* HfBiSiOxNy glass (Hf:Bi:Si = 52:32:16, O:N = 55:45): ML-r2SCAN with HSE06's shift (remark: a learned potential made the glass; this method failed a lab check) predicted band gap energy by the Tauc method 2.97 eV
* amorphous Al37Zr31Hf21Te11 oxide: ML-r2SCAN with HSE06's shift (remark: a learned potential made the glass; this method failed a lab check) predicted band gap energy by the Tauc method 4.64 eV
* Ge₀.₈₃Al₀.₁₇O₁.₉₁₅ glass: ML-r2SCAN with HSE06's shift (remark: a learned potential made the glass; this method failed a lab check) predicted band gap energy by the Tauc method 4.69 eV
* amorphous Ge22As20Ga58: ML-r2SCAN with HSE06's shift (remark: a learned potential made the glass; this method failed a lab check) predicted band gap energy by the Tauc method 0.77 eV
* ZnGaOxNy glass (Zn:Ga = 65:35, O:N = 92:8): ML-r2SCAN with HSE06's shift (remark: a learned potential made the glass; this method failed a lab check) predicted band gap energy by the Tauc method 2.46 eV
* Ge₀.₅₄Ti₀.₃₅Si₀.₁₁O₂ glass: ML-r2SCAN with HSE06's shift (remark: a learned potential made the glass; this method failed a lab check) predicted band gap energy by the Tauc method 4.70 eV
* Al₀.₆₆Hf₀.₂₉Y₀.₀₅O₁.₆₄₅ glass: ML-r2SCAN with HSE06's shift (remark: a learned potential made the glass; this method failed a lab check) predicted band gap energy by the Tauc method 5.87 eV
* Nb₀.₆₂Ti₀.₃₈O₂.₃₁ glass: ML-r2SCAN with HSE06's shift (remark: a learned potential made the glass; this method failed a lab check) predicted band gap energy by the Tauc method 4.09 eV
* LaSiAlOxNy glass (La:Si:Al = 46:41:13, O:N = 63:37): ML-r2SCAN with HSE06's shift (remark: a learned potential made the glass; this method failed a lab check) predicted band gap energy by the Tauc method 4.09 eV
* Sn₀.₁As₀.₂₅Se₀.₆₅ glass: ML-r2SCAN with HSE06's shift (remark: a learned potential made the glass; this method failed a lab check) predicted band gap energy by the Tauc method 1.42 eV
* amorphous Zr50La41Hf9 oxide: ML-r2SCAN with HSE06's shift (remark: a learned potential made the glass; this method failed a lab check) predicted band gap energy by the Tauc method 5.22 eV
* amorphous Zr38Y32Hf22Ti8 oxide: ML-r2SCAN with HSE06's shift (remark: a learned potential made the glass; this method failed a lab check) predicted band gap energy by the Tauc method 4.64 eV